According to ML-r²SCAN, YInSn2 (P4/nmm) has a reflectance at 450 nm of 66.5 %.
According to ML-r²SCAN, orthorhombic Y2Cu7Mg (Pmmn, No. 59) has a reflectance at 450 nm of 50.3 %.
According to ML-r²SCAN, orthorhombic Ba3Ta9In2 (Immm, No. 71) has a reflectance at 450 nm of 47.8 %.
At the ML-r²SCAN level, ScHf5C6 (C2/m) shows a reflectance at 450 nm of 36.0 %.
According to ML-r²SCAN, tetragonal Zr2Ru5InGa2 (P4/mbm, No. 127) has a reflectance at 450 nm of 50.2 %.
According to ML-r2SCAN+rVV10, tetragonal InSiTe4 (I-4, No. 82) has a reflectance at 450 nm of 32.3 %.
At the ML-r²SCAN level, orthorhombic Zr21MnSb6Ir5 (Immm, No. 71) shows a reflectance at 450 nm of 48.1 %.
At the ML-r²SCAN level, CuAl3 (P21/m) shows a reflectance at 450 nm of 79.0 %.
At the ML-r²SCAN level, rhombohedral Co3Ga2Al2 (R-3m, No. 166) shows a reflectance at 450 nm of 38.1 %.
According to ML-r2SCAN+rVV10, Sr4GaCu4Ag4SnSb6 (P-4m2) has a reflectance at 450 nm of 43.7 %.
At the ML-r²SCAN level, orthorhombic Sc5HfZn6 (Cmmm, No. 65) shows a reflectance at 450 nm of 47.5 %.
At the ML-r²SCAN level, HfRh6Ir (Fm-3m) shows a reflectance at 450 nm of 64.0 %.